| crystal | symmetry | case | method | remark | result |
|---|---|---|---|---|---|
| 4H-SiC with an a-Hf2Nb2O9 overlayer | - | - | ML-r2SCAN with hybrid band edges | a learned potential made the glass; this method failed a lab check | electron tunneling barrier 0.0 eV |
| La3Mo4O16F | P-1 | interstitial Na, in the growth that favours it most | ML-r2SCAN with HSE06 band edges | further charges may be stable | energy of defect formation with the Fermi level at the gap centre -0.3 eV |
| IrLa2O5 | I4/m | - | ML-r2SCAN meta-GGA | - | E_form -2.7 eV/atom |
| non-crystalline Si0.8Y0.2O1.761N0.093 | - | - | an ML model of a learned potential | - | density 2.8 g/cm3 |